Machine-learning estimates, not calculations

CaO (100)/InSe (0001) [P63/mmc] / ML-estimated r²SCAN+rVV10 / work of separation 0.36 J/m²
NiAl (110)/Tb (10-11) / ML-estimated r²SCAN+rVV10 / work of separation 2.63 J/m²
Ibam SiS2(110) on Fd-3m Si(110) / ML-estimated r²SCAN+rVV10 / work of separation 0.28 J/m²
Im-3m Ir3Ge7(100) on P42/ncm AuBr(001) / ML-estimated r²SCAN+rVV10 (remark: this method failed a lab check: work of separation) / work of separation 0.52 J/m²
β-Co (111)/CuBSe2 (110) / ML-estimated r²SCAN+rVV10 (remark: this method failed a lab check: work of separation) / work of separation 1.78 J/m²
LaRh2 (100)/PtGe (001) / ML-estimated r²SCAN+rVV10 / work of separation 3.03 J/m²
Co2MnSi (110)/RbCaF3 (110) / ML-estimated r²SCAN+rVV10 (remark: this method failed a lab check: work of separation) / work of separation 0.61 J/m²
Cmcm NbB(010) on I213 Hg3S2Cl2(100) / ML-estimated r²SCAN+rVV10 (remark: this method failed a lab check: work of separation) / work of separation 3.23 J/m²
WSi2 (001)/BaAgP (10-10) / ML-estimated r²SCAN+rVV10 (remark: this method failed a lab check: work of separation) / work of separation 1.3 J/m²
Pbam Ru5Si3(010) on Pnma NiGe(001) / ML-estimated r²SCAN+rVV10 / work of separation 3.06 J/m²
MoB2 (10-14)/ScGe2 (001) / ML-estimated r²SCAN+rVV10 / work of separation 2.48 J/m²
CoPt (100)/Co2B (211) / ML-estimated r²SCAN+rVV10 / work of separation 4.27 J/m²
P4/mmm TiAlN2(001) [rock salt (100)] on P-3m1 MgBe2N2(10-11) / ML-estimated r²SCAN+rVV10 (remark: this method failed a lab check: work of separation) / work of separation 2.09 J/m²
Ca (100)/RuS2 (100) / ML-estimated r²SCAN+rVV10 (remark: this method failed a lab check: work of separation) / work of separation 4.13 J/m²
PtO2 (110)/Ar (111) / ML-estimated r²SCAN+rVV10 / work of separation 0.18 J/m²
Mg2PN3 (100)/rhombohedral MoS2 (0001) / ML-estimated r²SCAN+rVV10 / work of separation 0.48 J/m²
Fdd2 Y3Ge5(010) on P63/mmc Cr2AlC(0001) / ML-estimated r²SCAN+rVV10 / work of separation 3.33 J/m²
SnF3 (111)/4H SiC (0001)B / ML-estimated r²SCAN+rVV10 / work of separation 1.83 J/m²
I4/mmm Y2BiO2(103) on Im-3m Fe(100) / ML-estimated r²SCAN+rVV10 / work of separation 2.05 J/m²
Cmcm HfSi2(001) on Fm-3m Ag(100) / ML-estimated r²SCAN+rVV10 / work of separation 2.01 J/m²
TiH2 (101)/MoP2 (021) / ML-estimated r²SCAN+rVV10 / work of separation 2.46 J/m²
P41212 MgAs4(100) on I4mm BaSrTi2O6(110) [perovskite (100)] / ML-estimated r²SCAN+rVV10 / work of separation 0.67 J/m²
Zr (0001)/ZnO (0001)A / ML-estimated r²SCAN+rVV10 (remark: this method failed a lab check: work of separation) / work of separation 4.97 J/m²
HfN (100)/PaAs (100) / ML-estimated r²SCAN+rVV10 / work of separation 1.62 J/m²
Au (111) deposited on MgCO3 (10−14) (calcite structure) / ML-estimated r²SCAN+rVV10 (remark: this method failed a lab check: a work of adhesion's change between two substrates) / work of separation 0.45 J/m²
Pm-3m TmTl(100) on P63/mmc MoS2(0001) / ML-estimated r²SCAN+rVV10 (remark: this method failed a lab check: work of separation) / work of separation 1.99 J/m²
hexagonal Co (0001)/NaO (0001) / ML-estimated r²SCAN+rVV10 (remark: this method failed a lab check: work of separation) / work of separation 1.66 J/m²
YH2 (111)/CrB4 (001) / ML-estimated r²SCAN+rVV10 / work of separation 2.51 J/m²
CuZn (110) deposited on Zr-terminated SrZrO3 (010) (orthorhombic perovskite structure) / ML-estimated r²SCAN+rVV10 (remark: this method failed a lab check: a work of adhesion's change between two substrates) / work of separation 1.04 J/m²
Nb (100)/YSe (100) / ML-estimated r²SCAN+rVV10 / work of separation 1.82 J/m²
P4/nmm LaOCl(001) on P21/c NdSe2(100) / ML-estimated r²SCAN+rVV10 / work of separation 0.83 J/m²
TiIr3 (100)/As2Te3 (001) / ML-estimated r²SCAN+rVV10 (remark: this method failed a lab check: work of separation) / work of separation 3 J/m²